Estimates from a network trained on simulations for known or invented materials

When C$_{40}$H$_{32}$N$_2$O$_4$ in #2 is calculated with ML-r²SCAN+rVV10, the bulk modulus B is 13.5 GPa.
When Cu9 La1 Mg2(0001) in #194 is calculated with ML-r2SCAN, the electron work function is 3.56 eV.
We ran ML-r2SCAN on Ba1 O6 Pd1 Sr1 Ti1 in #216 and found that its E$_f$ is -2.52 eV/atom.
We ran ML-r2SCAN on Ru alloyed with Mo (T = 550 K) and found that its GB segregation free energy is -0.16 eV.
When Cs2Ir(IO3)6 in R-3 is calculated with ML-r2SCAN, the effective mass of a hole (m*$_h$) is 17.2 m₀.
When Al7SnGeBi7S9 in P2/c is calculated with ML-r²SCAN+rVV10, the conduction-band effective mass is 0.29 m₀.
We ran ML-r2SCAN on Hf–Si–Nb–O glass (19.2 at.% Hf, 9.1 at.% Si, 4.2 at.% Nb and 67.4 at.% O) (remark: a learned potential made the glass) and found that its ε$_s$ is 13.4.
We ran ML-HSE06+SOC on the GaAs$_{0.5}$Sb$_{0.5}$/In$_{0.1875}$Al$_{0.8125}$As$_{0.5}$Sb$_{0.5}$ interface, (001) orientation, at the in-plane lattice constant of GaSb (remark: this method failed a lab check) and found that its conduction-band offset (In$_{0.1875}$Al$_{0.8125}$As$_{0.5}$Sb$_{0.5}$ minus GaAs$_{0.5}$Sb$_{0.5}$) is 0.70 eV.
When Pt5 Sn3 Sr1(001) in #63 is calculated with an ML model of the study of adsorption in HSE06 (starting from r²SCAN's structures), the ΔE$_{ads}$(CO) at the HSE06 level is -1.67 eV.
We ran ML-r²SCAN+rVV10 on Zn–In–Sn–O glass (26.2 at.% Zn, 9.6 at.% In, 7.9 at.% Sn and 56.3 at.% O) (remark: a learned potential made the glass) and found that its per-atom formation energy is -1.65 eV/atom.
When non-crystalline CoZrScB (atomic ratio Co:Zr:Sc:B = 64:9:6:21) is calculated with ML-r2SCAN (remark: a learned potential made the glass), the per-atom formation energy is -0.11 eV/atom.
We ran ML-r²SCAN+rVV10 on CsRbDy2Zn2Te6 in C2/c and found that its shear modulus G is 15.1 GPa.
When La6 Mg11 O32 Tc6 in #12 is calculated with ML-HSE06, the estimated band gap E$_g$ is 3.07 eV.
When Ba5 Dy1 O7 Pb1 Re1 in #6 is calculated with ML-r2SCAN (remark: without LO-TO splitting), the highest-frequency Γ mode without LO–TO splitting is 578 cm^-1.
We ran ML-r2SCAN on Al1 Ir2 Rh2 Ti2 Zn1 in #115 and found that its shear modulus G is 91 GPa.
We ran ML-r2SCAN on Ni$_3$Ir on top of amorphous SiO$_2$ (remark: a learned potential made the glass; this method failed a lab check) and found that its effective work function is 4.35 eV.